In0.5Ga0.5As/GaP0.5625Sb0.4375 on GaAs(001)
functional: ML-HSE06 with spin–orbit coupling
remark: this method failed a lab check
valence band offset ΔE_v (positive if lower in GaP0.5625Sb0.4375): -0.14 eV

tetragonal YCr2Si2C [P4/mmm]
functional: ML-r2SCAN meta-GGA
shear modulus of elasticity: 108 GPa

tetragonal SrNiS2 [P4/nmm]
functional: ML-r2SCAN meta-GGA
bulk modulus B: 61 GPa

orthorhombic AuAlS2 [Ibam]
functional: ML-r2SCAN+rVV10
bulk modulus B: 36.6 GPa

amorphous La69Ga16Si8Mg7 oxide
functional: an ML model of a learned potential
density ρ: 5.49 g/cm³

KMg4Cu3Te4Se2 [P-1]
functional: ML-r2SCAN meta-GGA
E_f: -0.85 eV per atom

monoclinic Co2Pd3Zn4 [C2], (100) surface plane
functional: ML-RPBE
OH adsorption energy using the revised PBE functional of Hammer, Hansen and Nørskov: 0.01 eV

orthorhombic Zr3Cu4Ge4 [Immm], (121) surface plane
functional: ML-RPBE
RPBE adsorption energy of N: -0.64 eV

a-SiTiO4/monolayer WSe2
functional: ML-r2SCAN with hybrid band edges
remark: a learned potential made the glass; this method failed a lab check
conduction-band offset ΔE_c (SiTiO4 relative to WSe2): 0.30 eV

triclinic Sr2Sc2(As2O5)(AsO3)2 [P-1]
functional: ML-PBE0
E_f: -2.37 eV per atom

monoclinic Cs2(O2)Br [C2/m], (112) surface plane
functional: ML-r2SCAN+rVV10
E_surf: 0.22 J/m²

orthorhombic ordered Ba1.5Ca1.5CrN4 [P2_12_12_1]
functional: ML-r2SCAN meta-GGA
remark: without LO-TO splitting
ω_max(Γ): 893 1/cm

orthorhombic Cs2LiIn2As3 [C222_1]
functional: ML-r2SCAN meta-GGA
shear modulus of elasticity: 16.2 GPa

74.3SiO2-19.8La2O3-6CaO glass (mol%)
functional: ML-r2SCAN+rVV10
remark: a learned potential made the glass
density ρ: 3.94 g/cm³

YScO3/La0.5Y0.5ScO3 grown on La0.5Y0.5Al0.5Sc0.5O3(001)
functional: an ML model of a dielectric-dependent hybrid with spin–orbit coupling
remark: this method failed a lab check
valence band offset ΔE_v (positive if lower in La0.5Y0.5ScO3): -0.03 eV

tetragonal LiAlSi2C3 [P4_2/mmc], (112) surface plane
functional: ML-r2SCAN meta-GGA
E_surf: 1.61 J/m²